Estimates, from a fitted model

Columns: ML-estimated forbidden gap [eV]; ML-estimated melting temperature [K]; ML-estimated bulk modulus [gigapascals]; ML-estimated static dielectric constant ε_s
BaPrCu0.25Li0.75S3 (space group Pnma) | 2.43 1546 52 15.4
Y3InS6 | 2.25 1660 75 15.0
Sb1.23Bi0.77O0.27Se2.73 | 0.79 871 39 122
Nd2SBr2O11 | 5.04 999 52 9.5
CaTa2V2S11 | 0.73 1292 42 18.8
Cd2Ag7Ge2BO11 | 1.85 1106 90 10.7
In0.32Hg0.1Sb0.9Te0.68 | 0.50 776 35 67
Na3Al2In2P5 | 1.94 1199 43 14.9
Sn0.15MoW0.85Se4 | 1.51 1438 46 14.0
Cs1.9Li0.1SnCl6 | 4.62 790 10 6.1
RbYLa2SiS7 | 3.07 1611 47 14.1
Tb3Si2S8Cl0.15I0.85 | 2.82 1489 54 12.7
Nb0.54Hf0.46N0.5O1.5 | 2.24 2124 230 26.3
Sr0.98Mg0.02NdCuS3 | 2.33 1533 60 13.8
Rb2Zn2Te3 | 2.53 1071 22 9.1
YbGe66 | 0.67 918 69 18.0
YbY0.9Er0.1S3 | 2.07 1808 76 17.3
K2HgS2 | 2.85 920 21 7.8
SrTbAgTe3 | 1.44 1424 40 15.2
NaLiAs2S4 | 2.10 695 24 16.3
Al1.75Ag0.25Se2.85 | 2.78 1399 42 8.3
AgGaGe0.4Sn0.6S4 | 2.55 1055 38 9.5
Cu2GePbSe4 | 1.25 925 45 17.1
SrHN | 2.69 1041 51 13.3
Ru2TeO6 | 0.91 1327 140 20.1
Cs2SnI0.8Cl5.2 | 3.18 757 11 6.7
Cs2NaBiBr6 | 2.63 887 17 11.2
PtC0.12O1.88 | 1.32 1387 190 12.7
lead iodate (space group No. 4) | 3.70 784 35 17.2
Na2InGaS4 | 3.15 1144 34 9.1
Dy4ZrCSe4O6 | 1.90 1676 90 17.8
Cd0.03Mn0.97Te | 1.67 1358 38 19.4